1. barium strontium iron fluoride (BaSrFeF7) (P2/c): ML-r2SCAN+U shifted to the HSE06 gap predicted absorption onset energy minus bandgap 0.13 eV
2. cesium platinum hydride (Cs2PtH6) (Fm-3m): ML-r2SCAN shifted to the HSE06 gap predicted absorption onset energy minus bandgap 0.12 eV
3. bismuth cobalt chromium oxide (Bi2CoCrO6) (R3): ML-r2SCAN shifted to the HSE06 gap predicted absorption onset energy minus bandgap 0.35 eV
4. HgBi2Se2Br2 (C2/m): ML-r2SCAN+rVV10 shifted to the HSE06 gap predicted absorption onset energy minus bandgap 0.37 eV
5. Cs3RbNa2Bi2 (P3m1): ML-r2SCAN+rVV10 shifted to the HSE06 gap predicted absorption onset energy minus bandgap 0.33 eV
6. MgHgZnF6 (P-31c): ML-r2SCAN shifted to the HSE06 gap predicted absorption onset energy minus bandgap 0.77 eV
7. N14H8S4 (Cc): ML-r2SCAN+rVV10 shifted to the HSE06 gap predicted absorption onset energy minus bandgap 0.04 eV
8. ordered Cs0.5Rb1.5TeO4 (P-1): ML-r2SCAN shifted to the HSE06 gap predicted absorption onset energy minus bandgap 0.41 eV